Mn<sub>4</sub>MgCa<sub>2</sub>Ge<sub>6</sub>Se<sub>16</sub> in No. 9
functional: ML-HSE06 with spin-orbit coupling
predicted electronic band gap: 1.70 eV

GdBiPbO4 in P3m1, interstitial Pb
functional: ML-DD-RSH-CAM
remark: further charges may be stable
E(+1/0) - E<sub>VBM</sub>: 2.65 eV

YPd<sub>3</sub>(110) [Pm-3m]/LaCuO<sub>2</sub>(11-20) [R-3m]
functional: ML-r2SCAN+rVV10 with HSE06 band edges
remark: this method failed a lab check
E<sub>c</sub> − E<sub>F</sub> at the interface: 1.22 eV

Y<sub>0.5</sub>Bi<sub>0.5</sub>ScO<sub>3</sub>/BaSn<sub>0.25</sub>Ti<sub>0.75</sub>O<sub>3</sub> heterostructure, strained to SrTiO<sub>3</sub> (001)
functional: an ML model of a dielectric-dependent hybrid + SOC
remark: this method failed a lab check
conduction band offset (BaSn<sub>0.25</sub>Ti<sub>0.75</sub>O<sub>3</sub> relative to Y<sub>0.5</sub>Bi<sub>0.5</sub>ScO<sub>3</sub>): -1.74 eV

Al5Fe7IrAu in C222
functional: ML-r²SCAN
B<sub>0</sub>: 154 GPa

SnPdRhLa in No. 164
functional: ML-r²SCAN
rigidity modulus: 32.6 GPa

GaNbO<sub>4</sub> (gallium niobate) in No. 12, Fe<sub>Nb</sub>
functional: ML-r2SCAN with HSE06 band edges
remark: further charges may be stable
E(+1/0) - E<sub>VBM</sub>: 1.33 eV

Rh<sub>2</sub>Ag<sub>8</sub>Zn<sub>3</sub>F<sub>20</sub> in No. 12
functional: ML-HSE06
high-frequency dielectric constant: 2.92

TiZr<sub>3</sub>LiN<sub>5</sub> in No. 82, (1 1 0) surface
functional: ML-r²SCAN
γ<sub>surf</sub>: 1.46 J/m^2

Hf3Ge2 on Si(110), with segregated Sn
functional: ML-r²SCAN
interfacial energy per unit area (γ<sub>int</sub>): 0.80 J/m^2

Ba(IO<sub>3</sub>)<sub>2</sub>·H<sub>2</sub>O in No. 2
functional: ML-r²SCAN
hole eff. mass: 5.2 mₑ

MgIr<sub>2</sub>/InAlP<sub>2</sub>(110) Schottky contact
functional: ML-r2SCAN with HSE06 band edges
remark: this method failed a lab check
E<sub>c</sub> − E<sub>F</sub> at the interface: 1.01 eV

Mo<sub>3</sub>Ge in No. 223, (2 1 0) surface
functional: ML-r²SCAN
γ<sub>surf</sub>: 2.64 J/m^2

triclinic W<sub>2</sub>La<sub>2</sub>O<sub>9</sub>, C<sub>O</sub>
functional: ML-HSE06
remark: further charges may be stable
E(+1/0) - E<sub>VBM</sub>: 3.32 eV

Cu<sub>2</sub>YLa<sub>3</sub>O<sub>8</sub> in No. 99
functional: ML-r²SCAN
B<sub>0</sub>: 141 GPa

Ba6RhP2I3 in C2/m
functional: ML-r2SCAN+rVV10
hole eff. mass: 7.0 mₑ

Ti<sub>3</sub>ScN<sub>5</sub> in No. 8, N<sub>Ti</sub>, at the chemical potential limit most favorable to the defect
functional: ML-r2SCAN with HSE06 band edges
remark: further charges may be stable
energy of defect formation with the Fermi level at the gap centre: 5.31 eV

GaP<sub>0.1875</sub>Sb<sub>0.8125</sub>/In<sub>0.25</sub>Ga<sub>0.75</sub>As<sub>0.3125</sub>Sb<sub>0.6875</sub> heterostructure, strained to GaSb (001)
functional: ML-HSE06 + SOC
remark: this method failed a lab check
valence band offset (GaP<sub>0.1875</sub>Sb<sub>0.8125</sub> relative to In<sub>0.25</sub>Ga<sub>0.75</sub>As<sub>0.3125</sub>Sb<sub>0.6875</sub>): 0.06 eV

SrSb<sub>4</sub>O<sub>6</sub>Cl<sub>2</sub> in No. 19
functional: ML-HSE06
predicted electronic band gap: 3.95 eV

CaI<sub>2</sub>(0001) [P-3m1]/Xe(110) [Fm-3m] heterojunction, coincidence cell 2
functional: ML-r2SCAN+rVV10 with HSE06 band edges
valence band offset (CaI<sub>2</sub> relative to Xe): 1.22 eV

Re<sub>2</sub>MoHfN<sub>6</sub> in No. 129, (0 0 1) surface
functional: ML-r²SCAN
γ<sub>surf</sub>: 1.87 J/m^2

Sr2CeCr2Co4Si4C in P4/mmm, (111) surface
functional: ML-r²SCAN
γ<sub>surf</sub>: 1.44 J/m^2

two-layer TaIrCl<sub>4</sub>
functional: ML-r2SCAN+rVV10
remark: this method failed a lab check
work of separation W<sub>sep</sub>: 0.233 J/m^2

Zr<sub>3</sub>Li<sub>4</sub>S<sub>8</sub> in No. 166, neutral V<sub>Li</sub>, Li-rich chemical potentials
functional: ML-r2SCAN+rVV10
defect formation enthalpy ΔH<sub>f</sub>: 3.38 eV

Si–Ba–Al–O–N glass (30.8 at.% Si, 7.2 at.% Ba, 4.2 at.% Al, 23.1 at.% O and 34.7 at.% N)
functional: ML-r2SCAN+rVV10
remark: a learned potential made the glass
tensile modulus: 123 GPa

CoFeMn<sub>4</sub>Er in No. 139
functional: ML-r²SCAN
unscreened plasma frequency: 2.10 eV

Mo<sub>2</sub>SrSbO<sub>8</sub> in No. 12
functional: ML-r2SCAN+U
predicted electronic band gap: 0.26 eV

Ca2HgCdSe4 in I-42m, N on Se's site
functional: ML-HSE06
remark: further charges may be stable
E(0/−1) - E<sub>VBM</sub>: 0.74 eV

PtSn on α-Ga2O3(0001)
functional: ML-r2SCAN with HSE06 band edges
remark: this method failed a lab check
E<sub>c</sub> − E<sub>F</sub> at the interface: 1.48 eV

NbN(100)/monolayer Bi<sub>2</sub>Se<sub>3</sub>
functional: ML-r2SCAN+rVV10
unrelaxed separation energy per unit area: 1.55 J/m^2

SnZnNi<sub>2</sub>S<sub>2</sub>Se<sub>2</sub> in No. 9, carriers: holes
functional: ML-HSE06 with spin-orbit coupling where it matters, averaged at 300 K, over all directions
average effective mass of holes with the HSE06 hybrid functional: 0.98 mₑ

Sr6Sn2Se in Fm-3m, interstitial K
functional: an ML model of the study of a defect (r2SCAN, against HSE06's band edges)
remark: further charges may be stable
defect formation energy E<sub>f</sub> (E<sub>F</sub> at midgap, most favorable chemical potentials): 1.19 eV